Compound, Space group, Case, Method, Remark, Result
Ge2TeSe, Pm, Sb on Ge's site, ML-hybrid DFT (HSE06), further charges may be stable, transition level above valence band (+1/0) 0.2 eV
fcc gallium, -, (110) surface plane, an ML model of the study of adsorption in HSE06 (starting from r2SCAN's structures), -, adsorption energy of Cl by HSE06 -0.7 eV
LiCaVO4, Cmcm, -, ML-hybrid DFT (HSE06), -, predicted band gap 5.1 eV
C4H2O4Sn, "P2_1/c, #14", -, ML-r2SCAN+rVV10, -, hole mass 4 m_e
"junction between KTaO3 and BiGaO3, (001) orientation, at the in-plane lattice constant of NdGaO3", -, -, an ML model of a dielectric-dependent hybrid with spin–orbit coupling, this method failed a lab check, electron barrier from the first layer into the second 0.5 eV
Ba2Co3Al9, Cmcm, -, ML-DFT (r2SCAN), -, plasma frequency 2.3 eV
Si0.54B0.33P0.13O1.9 glass, -, -, ML-r2SCAN with HSE06's shift, a learned potential made the glass; this method failed a lab check, predicted Tauc gap 8.0 eV
La2BiVO7, "C222_1, #20", -, ML-DFT (PBEsol), -, predicted band gap 2.5 eV
CrSnMoO6, "P4_2nm, #102", -, ML-hybrid DFT (HSE06), -, electronic permittivity 5.6
"junction between In0.0625Al0.125Ga0.8125As and In0.125Al0.5625Ga0.3125As0.625P0.375, (001) orientation, at the in-plane lattice constant of GaAs", -, -, ML-HSE06 with spin–orbit coupling, this method failed a lab check, hole barrier from the first layer into the second 0.4 eV
amorphous Al41H48C11 at 2.307 g/cm³, -, -, ML-r2SCAN+rVV10, a learned potential made the glass, Young's modulus 144 GPa
La2Ti2Sn2C, "P-62m, #189", -, ML-DFT (r2SCAN), -, formation energy -0.7 eV/atom
In2PF4, "Immm, #71", -, ML-r2SCAN+U, without LO-TO splitting, highest zone-center phonon 603 cm-1
"junction between In0.25Ga0.75As and In0.1875Al0.0625Ga0.75As0.875Sb0.125, (001) orientation, at the in-plane lattice constant of GaAs", -, -, ML-HSE06 with spin–orbit coupling, this method failed a lab check, electron barrier from the first layer into the second 0.1 eV
Nb10SbPC7, "R-3, #148", -, ML-DFT (r2SCAN), -, bulk modulus 235 GPa
C18H10Cl2O2S2, "P-1, #2", -, ML-r2SCAN+rVV10, -, electron effective mass 5 m_e
"junction between In0.125Ga0.875As0.9375Sb0.0625 and Al0.4375Ga0.5625As, (110) orientation, at the in-plane lattice constant of GaAs", -, -, ML-HSE06 with spin–orbit coupling, this method failed a lab check, electron barrier from the first layer into the second 0.5 eV
CoTi2NbS6, "R-3, #148", (10-11) surface plane, ML-r2SCAN+rVV10, -, surface energy 0.8 J/m2
P63/mmc Tc(10-10) on R-3m Bi2Te3(0001), -, -, ML-r2SCAN+rVV10 with HSE06 band edges, this method failed a lab check, electron barrier -0.6 eV
PbAu3O6, R-3, "O migration by the vacancy mechanism, charge: -2, path: the easiest", ML-r2SCAN on a learned potential's paths, -, migration barrier 1.1 eV
Y2ZnIn, "P4/mmm, #123", -, ML-DFT (r2SCAN), -, shear modulus 36 GPa
Al0.82Si0.12Ca0.06O1.53 glass, -, -, ML-DFT (r2SCAN), a learned potential made the glass, static dielectric constant 8
Ba2TiSi2O8(110) (P4bm)/Po(100) (Pm-3m) interface, -, -, ML-r2SCAN+rVV10, this method failed a lab check, work of separation 0.5 J/m²
"bismuth yttrium aluminum oxynitride glass (Y/(Bi+Y+Al) = 0.39, Al/(Bi+Y+Al) = 0.2, N/(N+O) = 0.39)", -, -, ML-r2SCAN with HSE06's shift, a learned potential made the glass; this method failed a lab check, predicted Tauc gap 2.7 eV
Y9Zr12WN23, "Immm, #71", -, ML-DFT (PBEsol), -, bulk modulus 226 GPa
Sr0.56Si0.31Ti0.13O1.44 glass, -, -, ML-hybrid DFT (HSE06), a learned potential made the glass, predicted gap with tail states 4.8 eV
Mo2N(001) (I4_1/amd) on a Cu2ZnSnS4(100) (I-4) substrate, -, -, ML-r2SCAN+rVV10 with HSE06 band edges, this method failed a lab check, electron barrier 0.7 eV
Na4B12PdC2, "C2/c, #15", -, ML-TASK, -, predicted band gap 0.8 eV
"junction between LaScO3 and Ba0.5Pb0.5Zr0.5Sn0.5O3, (001) orientation, at the in-plane lattice constant of KTaO3", -, -, an ML model of a dielectric-dependent hybrid with spin–orbit coupling, this method failed a lab check, hole barrier from the first layer into the second -0.3 eV
Mg3CdGa8O16, "P1, #1", -, ML-DD-r2SCANH, -, predicted band gap 5.3 eV
Ca8Ni2Ag, P-1, -, ML-DFT (r2SCAN), -, predicted band gap 0.0 eV
C3H5N5O3Zn, "Cc, #9", -, ML-r2SCAN+rVV10, -, electron effective mass 8 m_e